Surrogate-model predictions

When Y substituting for Si immediately neighbouring one Zr atom in place of a host Si atom in beta-Si3N4 is calculated with surrogate HSE06, the binding energy (positive if they attract) (Y_Si(+1) + Zr_Si(0) → Y_Si–Zr_Si(+1)) is 0.4 eV. When the Nb_Ga substitutional defect in the first coordination shell of Cl occupying one N site in wurtzite GaN [P63mc] is calculated with ML-estimated HSE06, the fixed-charge binding energy for Cl_N(+2) + Nb_Ga(0) → Cl_N–Nb_Ga(+2) is 0.53 eV. We ran surrogate HSE06 on the O vacancy next to a Ga atom at an interstitial site in β-Ga2O3 and found that its binding energy with the Fermi level at mid-gap is -0.23 eV. When N on O's site next to P on O's site in Cu2O [Pn-3m] is calculated with ML-estimated HSE06, the binding energy of the +2 complex is 1.33 eV.